1. orthorhombic Rh2RuTe6 (Pnma, #62), (101) slab: ML-RPBE γ_surf 0.3 J/m^2